Values estimated by a neural network for materials that may not exist (not calculations)

ML-r2SCAN run on HfAg₃ (I-4, tetragonal) finished: plasma frequency = 2.9 eV
ML-HSE06 run on Au₁₂H₈MgN₁₀ (P2₁/c, monoclinic) finished: predicted VBM–CBM gap = 1.8 eV